Approximate values from a learned model for real and hypothetical materials (not simulated directly):

According to ML-DFT-r2SCAN, a (10-10) slab of Ti4Mn3H3 (space group P-62m) has an E_vac − EF of 3.8 eV.
At the ML-r²SCAN+rVV10 level, a (11-1) slab of Cs3GeTe3 (space group C2/c) shows a surface energy γ of 0.3 J/m^2.
At the ML-r²SCAN+rVV10 level, a tetragonal RuO2(100)/cubic Ge(110) stack, coincidence cell 3 (remark: this method failed a lab check) shows a work of separation W_sep of 2.1 J/m^2.
At the ML-DFT-r2SCAN level, a stack with a mixed oxide of indium (75%) and barium (25%) between amorphous SiO2 and amorphous HfO2 (remark: a learned potential made the glass; this method failed a lab check; the HfO2 is largely crystalline) shows a ΔVth of -0.60 V.
According to ML-DFT-r2SCAN, a (100) slab of CaPrFeMnGe4 (space group P2_1/m) has a surface energy γ of 1.0 J/m^2.
At the ML-DFT-r2SCAN level, LaRuSn (space group Pnma) (remark: without LO-TO splitting) shows a highest Γ-point phonon frequency of 190 cm-1.
At the ML-DFT-r2SCAN level, SrLa2O3S (space group R3m) shows a K0 of 91 GPa.
According to ML-DFT-r2SCAN, the interface between largely disordered BeTc and HfO2, with 2 interfacial O atoms per nm² (remark: a learned potential made the glass) has an unrelaxed work of adhesion of 3.1 J/m^2.
At the ML-DFT-r2SCAN level, MgNbZnN3 (space group Pc) shows a r2SCAN-calculated ε_inf of 6.1.
At the ML-DFT-r2SCAN level, KIF6 (space group R-3) shows an average electron effective mass of 4 m_e.
According to ML-r²SCAN+rVV10, C12H21ClO3Sn2 (space group Pmm2) has a ΔHf of -0.3 eV/atom.
At the ML-r²SCAN+rVV10 with HSE06 band edges level, the 1L SnO/HfTe2 interface (remark: this method failed a lab check) shows an Ec − EF at the interface of 2.6 eV.
At the ML-DFT-HSE06 level, In3AsS3 (space group Cm) shows a high-frequency relative permittivity of 6.4.
According to ML-DFT-HSE06, K2Ca2IrO6 (space group C2/m) has an estimated VBM–CBM gap of 2.3 eV.
At the ML-r²SCAN+rVV10 level, CuIrGeS4 (space group I-4) shows a shear modulus of 43 GPa.
According to ML-DFT-r2SCAN, a (151) slab of Ni5Zn (space group Cmmm) has an E_vac − EF of 4.7 eV.
At the ML-G0W0 with spin-orbit coupling level, KRuO2F (space group Cmcm) shows an estimated VBM–CBM gap of 2.5 eV.
At the ML model of a learned potential level, amorphous Mg57Al38Si5 oxide shows a dens. of 2.9 g cm⁻³.
According to ML-BEEF-vdW, on RPBE's structures, the (130) surface of WCu3As4 (space group Cmc21) has a ΔE_CH3* (BEEF-vdW) of 0.6 eV.
According to ML-DFT-HSE06, nitrogen substituting for sulfur in Cu2CdSiSe2S2 (space group C2) (remark: further charges may be stable) has a (0/-) thermodynamic transition level above the valence band edge of 0.5 eV.
According to ML-r²SCAN+rVV10 with HSE06 band edges, Pd(001) on Hf-ended SrHfO3(010) (orthorhombic perovskite structure) has an Ec − EF at the interface of 3.2 eV.
At the ML-DFT-r2SCAN level, Y4N3S (space group R-3m) shows a plasma energy of 3.5 eV.
According to ML-DFT-r2SCAN, a (112) slab of ordered K0.75Li0.25O2 (space group I4/mmm) has an IP of 4.1 eV.
At the ML-G0W0 with spin-orbit coupling level, Mg3CdZn2P4 (space group P42mc) shows an estimated VBM–CBM gap of 1.7 eV.